- MnTi(LaO3)2 [R-3, no. 148]: ML-r²SCAN+U modulus of rigidity 65 GPa
- Hf3TaMn11V14Fe21 [P63/mmc, no. 194]: ML-r²SCAN, quasi-harmonic to first order mean linear thermal expansion coefficient at 300 K from r2SCAN 9 ppm/°C
- LaZn5Bi [F-43m]: ML-r²SCAN estimated energy gap 0.0 eV
- 52.2TiO2-36.7SiO2-11.1La2O3 glass (mol%): ML-r²SCAN (remark: a learned potential made the glass) formation energy -3.1 eV per atom